Estimated by a model fitted to DFT

zinc blende ZnS, Zr<sub>i</sub> diffusion, neutral by ML-estimated r2SCAN => migration barrier 1.16 eV
monoclinic zirconium dioxide, V<sub>O</sub>–B<sub>Zr</sub> by ML-HSE06 => pairing energy (neutral pair from neutral constituents, > 0 is attractive) 4.01 eV
4H-silicon carbide in #186, Sr<sub>C</sub>–N<sub>C</sub> by estimated HSE06 (remark: shallow levels aren't counted) => (-/0) charge transition level above the VBM 1.91 eV
orthorhombic hafnia (HfO<sub>2</sub>) in #29, Cu<sub>i</sub>–Te<sub>O</sub> by ML-estimated HSE06 (remark: shallow levels aren't counted) => (2+/4+) charge transition level above the VBM 1.53 eV
cubic diamond (carbon), N<sub>C</sub>–Ga<sub>C</sub> by ML-estimated HSE06 (remark: shallow levels aren't counted) => (2-/-) charge transition level above the VBM 5.23 eV
monoclinic HZO (HfZrO<sub>4</sub>) in #7, V<sub>Hf</sub>–W<sub>Hf</sub>, an ordered alloy by surrogate HSE06 (remark: shallow levels aren't counted) => (8-/7-) charge transition level above the VBM 5.53 eV
Cu2O in Pn-3m, Na on Cu's site next to Te on O's site by ML-estimated HSE06 => pairing energy (Na<sub>Cu</sub><sup>0</sup> + Te<sub>O</sub><sup>2+</sup> + h⁺ -> (Na<sub>Cu</sub>–Te<sub>O</sub>)<sup>3+</sup>, > 0 is attractive) 0.69 eV
GeO2 in P42/mnm, Cr migration by the interstitial mechanism, rutile, charge +1 by ML-predicted r2SCAN => migration barrier 0.52 eV
aluminum nitride (AlN), V<sub>Al</sub>–Ag<sub>Al</sub> by ML-HSE06 (remark: shallow levels aren't counted) => (0/+) charge transition level above the VBM 1.1 eV
2H-tungsten diselenide, Si<sub>W</sub>–Si<sub>W</sub> by surrogate HSE06 => pairing energy (Fermi level at the valence band maximum, > 0 is attractive) 0.17 eV
gallium nitride (GaN), Co<sub>i</sub>–P<sub>Ga</sub> by ML-HSE06 (remark: shallow levels aren't counted) => (+/3+) charge transition level above the VBM 2.06 eV
alpha-aluminum oxide in #167, Li<sub>Al</sub>–C<sub>O</sub> by estimated HSE06 => pairing energy (C<sub>O</sub><sup>0</sup> + Li<sub>Al</sub><sup>2-</sup> -> (C<sub>O</sub>–Li<sub>Al</sub>)<sup>2-</sup>, > 0 is attractive) 0.1 eV
cubic boron nitride (BN) in #216, Mo<sub>B</sub>–Hf<sub>B</sub> by estimated HSE06 => pairing energy (Hf<sub>B</sub><sup>+</sup> + Mo<sub>B</sub><sup>2+</sup> -> (Hf<sub>B</sub>–Mo<sub>B</sub>)<sup>3+</sup>, > 0 is attractive) -0.94 eV
tetragonal rutile tin dioxide, S<sub>O</sub>–Nb<sub>Sn</sub> by estimated HSE06 => pairing energy (neutral pair from neutral constituents, > 0 is attractive) -0.02 eV
bromellite (beryllium oxide), S<sub>O</sub>–Fe<sub>Be</sub> by surrogate HSE06 (remark: shallow levels aren't counted) => (0/+) charge transition level above the VBM 3.65 eV
orthorhombic disilicon dinitride oxide (Si<sub>2</sub>N<sub>2</sub>O) in #36, N<sub>O</sub>–Cl<sub>O</sub> by ML-HSE06 => pairing energy (neutral pair from neutral constituents, > 0 is attractive) 3.57 eV
monoclinic IGZO (InGaZnO<sub>4</sub>) in #10, Re<sub>In</sub>–O<sub>Zn</sub>, an ordered alloy by estimated HSE06 => pairing energy (O<sub>Zn</sub><sup>0</sup> + Re<sub>In</sub><sup>3+</sup> -> (O<sub>Zn</sub>–Re<sub>In</sub>)<sup>3+</sup>, > 0 is attractive) 0.79 eV
platinum (Pt), diffusion of Pt-site I via Pt vacancies by ML-r2SCAN => migration barrier 1.32 eV
α-calcium fluoride, P<sub>F</sub>–Lu<sub>Ca</sub> by ML-predicted HSE06 (remark: shallow levels aren't counted) => (+/2+) charge transition level above the VBM 3.3 eV
anatase TiO2 in I41/amd, Al on Ti's site next to interstitial Fe by estimated HSE06 (remark: shallow levels aren't counted) => (2+/3+) charge transition level above the VBM 0.64 eV
zinc blende boron arsenide, diffusion of B-site Ni via B vacancies, -2 charge state by ML-HSE06 => migration barrier 3.44 eV
β-gallium(III) oxide, Ni<sub>i</sub> diffusion, neutral by ML-HSE06 => migration barrier 0.33 eV
silicon (Si), F<sub>i</sub>–S<sub>Si</sub> by surrogate HSE06 => pairing energy (S<sub>Si</sub><sup>0</sup> + F<sub>i</sub><sup>+</sup> -> (S<sub>Si</sub>–F<sub>i</sub>)<sup>+</sup>, > 0 is attractive) 1.86 eV
CdTe in F-43m, Ca migration by the vacancy mechanism, zinc-blende, on Cd's site, paired with a vacancy of Cd, charge -2 by ML-r2SCAN => migration barrier 1.32 eV